Task: estimate the ML-r2SCAN result for hexagonal Be8 Bi4 Ge1 La6 Se2 Si3 (#187).
Answer: bulk modulus K 71 GPa